# Properties predicted by machine learning for real and hypothetical materials (not simulated directly)

With ML-HSE06 hybrid DFT, we obtain for an iron atom occupying a lanthanum lattice site (FeLa) in Ruddlesden–Popper BaIn₂La₂O₇ (remark: further charges may be stable) a (0/1-) level relative to the valence band maximum of 2.39 eV.
Calculations on a carbon atom occupying a sulfur lattice site (CS) in orthorhombic Ga₂S₃Sr₃Te₃ [P222₁] with ML-HSE06 hybrid DFT (remark: further charges may be stable) yield a (0/1-) level relative to the valence band maximum of 0.95 eV.
With ML-r2SCAN+rVV10 with HSE06 band edges, we obtain for a vacant arsenic site (VAs) in orthorhombic AgAsK₂ [Cmcm] (remark: further charges may be stable) a (0/1-) level relative to the valence band maximum of 1.86 eV.
Calculations on an aluminum-on-sulfur antisite (AlS) in orthorhombic AlS₆Y₃ [Cmc2₁] with ML-DD-RSH-CAM (remark: further charges may be stable) yield a (0/1-) level relative to the valence band maximum of 2.94 eV.
Calculations on a carbon atom occupying an oxygen lattice site (CO) in monoclinic La₂O₅Si [C2/c] with ML-r2SCAN with HSE06 band edges (remark: further charges may be stable) yield a (0/1-) level relative to the valence band maximum of 3.43 eV.
With ML-r2SCAN with HSE06 band edges, we obtain for P on S's site in MgS [Fm-3m] (remark: further charges may be stable) a (0/1-) level relative to the valence band maximum of 1.30 eV.
Calculations on a carbon atom occupying a phosphorus lattice site (CP) in monoclinic CuP₃Si₂ [Cc] with ML-r2SCAN with HSE06 band edges (remark: further charges may be stable) yield a (0/1-) level relative to the valence band maximum of 0.04 eV.
With ML-HSE06 hybrid DFT, we obtain for a vacant oxygen site (VO) in orthorhombic ClO₂ [Pbca] (remark: further charges may be stable) a (0/1-) level relative to the valence band maximum of 2.17 eV.
Calculations on O on P's site in InAl3P4 [P-43m] with ML-r2SCAN with HSE06 band edges (remark: further charges may be stable) yield a (0/1-) level relative to the valence band maximum of 1.67 eV.
With ML-r2SCAN+rVV10 with HSE06 band edges, we obtain for an aluminum-on-magnesium antisite (AlMg) in monoclinic AlMgSbTe [Pc] (remark: further charges may be stable) a (0/1-) level relative to the valence band maximum of 2.03 eV.
With ML-DD-RSH-CAM, we obtain for La vacancy in Rb3La3USe8 [R-3m] (remark: further charges may be stable) a (0/1-) level relative to the valence band maximum of 1.42 eV.
Calculations on a vacant silver site (VAg) in monoclinic Ag₂Al₂SSe₃ [C2] with ML-HSE06 hybrid DFT (remark: further charges may be stable) yield a (0/1-) level relative to the valence band maximum of 0.14 eV.